About these data: all values are estimated by a machine-learned model of the named method and are neither calculated nor measured. Some random noise has been added.

With exchange and correlation described by ML-HSE06, the binding energy (positive if they attract) (between neutral defects) for the complex formed by an interstitial Mn atom and H replacing S in tungstenite (WS$_2$) (P6$_3$/mmc) is about 0.97 eV.
Question: For Ga on W's site next to interstitial S in 2H-WSe2 (P63/mmc), what is the binding energy of the complex for neutral defects (isolated defects minus complex) in ML-HSE06? Answer: 1.35 eV.
ML-HSE06 predicts the E_bind for neutral defects (energy released on pairing) for a defect pair of carbon substituting for oxygen and interstitial ruthenium (C_O–Ru_i) in θ-Al2O3 (C2/m, #12) to be about 5.3 eV.
ML-HSE06 puts the binding energy (positive if they attract) (between neutral defects) for N on As's site next to Zr on Ga's site in zinc-blende GaAs (F-43m) at 1.48 eV.
ML-HSE06 | the Mo interstitial next to Al replacing Sn in rutile O$_{2}$Sn (P4$_{2}$/mnm, #136) | binding energy (positive means attraction) for neutral pair from neutral constituents | 4.0 eV
Using ML-HSE06, we find that the binding energy (positive if they attract) (between neutral defects) for the Pd-vacancy pair (Pd_Si–V_Si) in beta-N₄Si₃ is about 3.9 eV.
The binding energy (positive if they attract) (between neutral defects) for O on As's site next to interstitial H in zinc-blende GaAs (F-43m), according to ML-HSE06, is 1.86 eV.
Result for the (P_N + Se_N) complex in AlN, ML-HSE06 level, binding energy of the complex (neutral defects, positive means attraction): 0.9 eV.
